# Estimates from a network trained on simulations for possibly hypothetical materials (not simulated directly)

monoclinic Fe2OPt(11-1) surface [C2] / ML-DFT-r2SCAN / surface energy: 1.24 J/m²
WMoS4 [P-3m1], Fe on W's site, in the growth that favours it most / ML-r2SCAN+rVV10 with HSE06 band edges (remark: further charges may be stable) / formation energy with Fermi level in mid gap: 2.21 eV
Pb2NbO2(SeO3)2Cl [P21] / ML-DFT-HSE06 / electronic permittivity: 4.09
rhombohedral BaGa9Mn2 [R3] / ML-DFT-r2SCAN / shear modulus: 35.3 GPa
tetragonal C4TiZr2(001) surface [I-42d] / ML-DFT-r2SCAN / work function: 3.85 eV
BiGaO3 [R-3c], Bi on Ga's site / ML-DFT-HSE06 (remark: further charges may be stable) / transition level above valence band (0/-1): 3.19 eV
cubic F10NaY3 [Fm-3m] / ML-r2SCAN0 / electronic permittivity: 2.18
CaSi/O-terminated diamond(110) interface / ML-DFT-r2SCAN / interface energy: -2.77 J/m²
orthorhombic ordered Ca5.75Ba0.25ZrO8 [Amm2] / ML-r2SCAN0 / estimated band gap: 6.62 eV
orthorhombic Ga2LaRh [Cmcm] / ML-DFT-r2SCAN / formation energy: -0.82 eV per atom
monoclinic Ba2F10Mg3 [C2/m] / ML-DFT-HSE06 / estimated band gap: 9.62 eV
bilayer Cr2Te5 / ML-r2SCAN+rVV10 (remark: this method failed a lab check) / work of separation: 0.463 J/m²
monoclinic BaMo4O16Y2 [C2/c] / ML-DFT-r2SCAN / electronic permittivity: 3.87
amorphous Sr/Y-doped SiO2 (12 cation % Sr and 9 cation % Y) / ML-DFT-r2SCAN (remark: a learned potential made the glass) / estimated gap with tail states: 4.58 eV
monoclinic C4H6F4O2 [P21/c] / ML-r2SCAN+rVV10 (remark: without LO-TO splitting) / highest zone-center phonon frequency: 3074 cm⁻¹
film of LaRh(010) on RuSb2(101) / ML-r2SCAN+rVV10 with HSE06 band edges (remark: this method failed a lab check) / electron barrier: 0.33 eV